Estimates, from a fitted model

# ML-estimated band gap [eV]; ML-estimated Young's modulus [GPa]
In2AgAs0.05P0.95S2 [I-4m2]: 1.5 53
Zn2MnWO7: 2.4 160
Tl₄PbTe₂.₉₅Sb₀.₀₅: 0.21 41.4
ScGaAg₂Se₄: 1.8 41.9
Rb2Zn4Ge3S11: 3.2 44.1
Rb₂Mg₂Be₃F₁₂: 10.7 67
Tb2MnCuO6: 1.4 186
Cs3Lu3Sb8Se12S6: 1.4 36.1